A fitted model's guesses for possibly hypothetical materials (not simulated directly):

compound & symmetry & system & functional & surface energy [J/m2] \\
\hline
tetragonal Mg₉Cu₄ & I4/mmm, no. 139 & (1 1 2) face & ML-DFT (r2SCAN) & 0.96 \\
monoclinic Mo₂Y₂O₉ & C2, no. 5 & (0 0 1) face & ML-DFT (r2SCAN) & 0.69 \\
tetragonal Cu₃GaTe₄ & I-42m, no. 121 & (1 1 4) face & ML-r²SCAN+rVV10 & 0.59 \\
orthorhombic KBa₄SiS₄ & Pban, no. 50 & (1 0 0) face & ML-DFT (r2SCAN) & 0.34 \\